{"compound": "YRe₂SiC (001)", "space_group": "C2/m, No. 12", "method": "ML-r²SCAN", "surface energy per unit area [J/m2]": 2.13}
{"compound": "Mn₃PdAl (101)", "space_group": "P2₁2₁2₁, No. 19", "method": "ML-r²SCAN", "surface energy per unit area [J/m2]": 1.66}
{"compound": "MgHf₂N₂ (011̄6)", "space_group": "P3̄m1, No. 164", "method": "ML-r²SCAN", "surface energy per unit area [J/m2]": 1.45}
{"compound": "CaMnP3", "space_group": "Pbcm", "system": "(100) surface", "method": "ML-r²SCAN", "surface energy per unit area [J/m2]": 0.80}